Approximate values: calculated results with some random noise added.

Q: What is the approximate PBE0 binding energy Eb (positive means attraction) for Hf_In^{+} + Vac_In^{+} ⇌ (Hf_In-Vac_In)^{2+} for an indium vacancy defect complexed with a substitutional hafnium impurity at the indium site (Vac_In–Hf_In) in c-In2O3 (remark: Hf_In–v_In(+2) can rearrange into a lower defect; the host may rearrange around Hf_In–v_In(+2); the host may rearrange around v_In(+1))? A: about 0.0 eV.
With approximate HSE06, the binding energy Eb (positive means attraction) for EF at the CBM for a nitrogen vacancy defect complexed with a substitutional oxygen impurity at the nitrogen site (Vac_N–O_N) in wurtzite GaN (P63mc) is 1.1 eV.
With the approximate HSE06 functional, the binding energy Eb (positive means attraction) for Vac_Be^{2-} + Vac_Be^{-} ⇌ (Vac_Be-Vac_Be)^{3-} for a beryllium divacancy (Vac_Be–Vac_Be) in α-BeO (remark: v_Be–v_Be(-3) may not be converged; v_Be–v_Be can rearrange into a lower defect) works out to -0.43 eV.
The approximate HSE06 prediction for the binding energy Eb (positive means attraction) for EF at midgap of interstitial oxygen complexed with interstitial oxygen (O_i–O_i) in cubic In2O3 is about 0.1 eV.
We consider an interstitial oxygen atom complexed with an interstitial lithium atom (O_i–Li_i) in diamond cubic Si, for which the approximate r2SCAN binding energy Eb (positive means attraction) for Li_i^{+} + O_i^{0} ⇌ (Li_i-O_i)^{+} is 0.40 eV.
For O on P's site next to S on P's site in zinc-blende InP (F-43m), the approximate HSE06 binding energy Eb (positive means attraction) for O_P^{+} + S_P^{+} ⇌ (O_P-S_P)^{2+} is -0.3 eV.
With the approximate r2SCAN functional, the binding energy Eb (positive means attraction) for Vac_Hf^{4-} + Vac_O^{2-} ⇌ (Vac_Hf-Vac_O)^{6-} for a vacancy of Hf next to a vacancy of O in HfO2 (Pca21) (remark: v_Hf–v_O(-6) may not be converged; v_Hf(-4) may not be converged; v_Hf can rearrange into a lower defect) works out to -0.53 eV.
Approximate HSE06 | an interstitial lithium atom complexed with a substitutional yttrium impurity at the hafnium site (Li_i–Y_Hf) in monoclinic HfO2 (remark: the host may rearrange around Y_Hf(+1)) | binding energy Eb (positive means attraction) for Fermi level at the host's own trapped hole's level | 0.06 eV
Approximate HSE06 | interstitial gallium complexed with a substitutional cadmium impurity at the gallium site (Ga_i–Cd_Ga) in α-GaN | binding energy Eb (positive means attraction) for EF at the VBM | about 2.34 eV
